Learned estimates of DFT results for real and hypothetical materials (not calculations)

Crystal & Space group & Case & Theory & Remark & Result \\
\hline
Co2Si3 & #128 & - & ML-r²SCAN & - & average linear thermal expansion coefficient at 300 K 8.7 ×10⁻⁶ K⁻¹ \\
AsInO4 & #152 & paired As-on-In and In-on-As antisites, charge: 0 & ML-r²SCAN & - & E_f (close antisite pair) 3.13 eV \\
IrK6O9Pt & #15 & - & ML-r2SCAN+U and HSE06 & - & electronic dielectric constant 4.40 \\
In0.25Ga0.75As0.5625Sb0.4375/In0.9375Al0.0625As0.625P0.375 heterojunction, coherently strained to (001)-oriented Al0.1875Ga0.8125Sb & - & - & ML-HSE06 + SOC & this method failed a lab check & CBO (In0.9375Al0.0625As0.625P0.375 − In0.25Ga0.75As0.5625Sb0.4375) -0.07 eV \\